1. Au (111)/fluorite-type CaF2 (110) interface: ML-r2SCAN+rVV10 with HSE06 band edges Schottky barrier height for electrons 5.5 eV
2. β-Ga2O3/β-AlGaO3 heterojunction, strained to β-Al0.75In0.25GaO3 (001): an ML model of a dielectric-dependent hybrid + SOC (remark: this method failed a lab check) conduction band discontinuity ΔE_c (positive if higher in the second layer) 0.9 eV
3. CdSe (0001) covered by Nb5Si3: ML-r2SCAN with HSE06 band edges (remark: this method failed a lab check) Schottky barrier height for electrons -0.4 eV
4. GaTe monolayer contacted by AuIn2 (111): ML-r2SCAN+rVV10 with HSE06 band edges (remark: this method failed a lab check) Schottky barrier height for electrons 0.6 eV